Surrogate-model predictions

- monoclinic HfO2 (space group P21/c), Ag on Hf's site next to Sr on Hf's site: ML-predicted HSE binding energy (positive if they attract) (Ag_Hf(-1) + Sr_Hf(0) → Ag_Hf–Sr_Hf(-1)) 1.32 eV